Output of a DFT surrogate:

ML-r2SCAN+rVV10 predicts that amorphous Sr51Fe49 oxynitride with 15% N (remark: a learned potential made the glass) has a formation energy of -2.29 eV/atom. ML-r2SCAN+rVV10 predicts that Os₂TaIn (Fm3̄m) has a plasma frequency of 1.58 eV.